Estimated by a model fitted to DFT

1. rhombohedral CsICl2(10-11) on top of trigonal La2O2S(01-11): ML-predicted r2SCAN+rVV10 work of separation 0.7 J/m²
2. hexagonal La(0001) on top of orthorhombic Co2Si(001): ML-predicted r2SCAN+rVV10 work of separation 3.4 J/m²
3. orthorhombic Y3Ge4(001) on top of hexagonal Ta3AlC2(0001): ML-predicted r2SCAN+rVV10 work of separation 3.6 J/m²
4. orthorhombic Pd3B(110) on top of cubic AlSb(110): ML-predicted r2SCAN+rVV10 (remark: this method failed a lab check: work of separation) work of separation 2 J/m²
5. rhombohedral Sb2Te3(0001) on top of trigonal MgO2H2(0001): ML-predicted r2SCAN+rVV10 work of separation 0.2 J/m²
6. orthorhombic Ti6Ge5(010) on top of cubic ScPt(110): ML-predicted r2SCAN+rVV10 work of separation 2.6 J/m²
7. cubic InTe(110) on top of trigonal Ag2BaS2(0001): ML-predicted r2SCAN+rVV10 (remark: this method failed a lab check: work of separation) work of separation 0.7 J/m²
8. C2/m CoGe(001) on I41/amd BaCu2O2(001): ML-predicted r2SCAN+rVV10 (remark: this method failed a lab check: work of separation) work of separation 2.2 J/m²
9. orthorhombic KCuO2(010) on top of cubic BAs(111)A: ML-predicted r2SCAN+rVV10 work of separation 0.2 J/m²
10. cubic CoSi2(110) on top of cubic MgO(100): ML-predicted r2SCAN+rVV10 (remark: this method failed a lab check: work of separation) work of separation 0.6 J/m²
11. hexagonal Cd(10-11) on top of orthorhombic PbZrO3(001): ML-predicted r2SCAN+rVV10 (remark: this method failed a lab check: work of separation) work of separation 0.7 J/m²
12. tetragonal AgIn5Se8(001) on top of cubic GeTe(100): ML-predicted r2SCAN+rVV10 work of separation 0.4 J/m²
13. Li(110) on Ti-ended Ti2SC(0001) (211 MAX structure): ML-predicted r2SCAN+rVV10 (remark: this method has passed no lab check, and failed one on pairs that react) work of separation 2.1 J/m²
14. P4/mmm MnAl(201) on F-43m ZnS(110): ML-predicted r2SCAN+rVV10 (remark: this method failed a lab check: work of separation) work of separation 1.2 J/m²
15. cubic PrCd(110) on top of tetragonal CaHCl(001): ML-predicted r2SCAN+rVV10 (remark: this method failed a lab check: work of separation) work of separation 0.4 J/m²
16. hexagonal Hf(10-10) on top of orthorhombic KO(110): ML-predicted r2SCAN+rVV10 (remark: this method failed a lab check: work of separation) work of separation 4.6 J/m²